crystal  symmetry  theory  result
Na6TaNbF16  I4/mmm  ML-r2SCAN  predicted band gap with spin-orbit coupling 5.01 eV
Ba4SrGa2Ag2Sn6  R-3m, rhombohedral  ML-r2SCAN  permittivity at 633 nm (ε1) 4.2
GaF3  Fd-3m, cubic  ML-r²SCAN shifted to the HSE06 gap  onset of direct absorption at 10 per μm 8.78 eV
Sr2CoO3Br  P2_1/m, monoclinic  ML-r²SCAN+U  Debye temperature 328 K